Surrogate-model predictions

ordered crystalline IGZO, interstitial vanadium diffusion, +1 charge state by ML-predicted DFT-r2SCAN => migration barrier 0.89 eV
beta-Si3N4 (P63/m), nearest-neighbour pair of O at an interstitial site and an empty N lattice site by ML-predicted HSE06 => binding energy (positive if they attract) (v_N(-1) + O_i(-2) → v_N–O_i(-3)) 0.35 eV
bulk 2H-MoS2, interstitial C atom adjacent to the Cl_S substitutional defect by surrogate HSE06 (remark: shallow levels aren't counted) => transition level below conduction band (0/-1) 0.46 eV
Sc2O3, Nb interstitial, q = +5, bixbyite by ML-estimated r2SCAN => kinetic barrier to long-range diffusion 2.3 eV
Cu2O (Pn-3m), Na in place of one Cu atom beside B on the Cu site by ML-predicted HSE06 (remark: shallow levels aren't counted) => ε(+1/0) − E_V 1.35 eV
α-Al2O3 (R-3c), C_Al-Fe_i complex by estimated HSE06 => binding energy associated with C_Al(-3) + Fe_i(0) + e⁻ → C_Al–Fe_i(-4) 3.29 eV
cubic BN, indium at a boron site next to titanium on the boron site by estimated HSE06 => neutral binding energy 0.16 eV
SiC (P63mc), -2 state of interstitial S atoms, 4H by ML-predicted r2SCAN => migration barrier 1.59 eV
β-Ga2O3, N on O's site next to interstitial Na by surrogate HSE06 (remark: shallow levels aren't counted) => ε(+2/+1) above the valence band maximum 1.37 eV
low quartz (SiO2), F_i interstitial beside phosphorus on the oxygen site by ML-estimated HSE06 (remark: shallow levels aren't counted) => thermodynamic charge transition level (+2/+1) from the valence band 1.15 eV
La2O3, vacancy-mediated P_O (V_O partner) in the +1 charge state, hexagonal by ML-r2SCAN => migration enthalpy 1.48 eV
zinc-blende InP (F-43m), O on P's site next to interstitial Mn by ML-estimated HSE06 => binding energy (positive if they attract) (between neutral defects) 0.75 eV